Learned estimates of DFT results for materials that may not exist (not calculations):

Calculations on Cs5Th2Ti3Hg5Te15 in Cmcm with ML-r2SCAN+rVV10 yield a me* of 1.99 mₑ.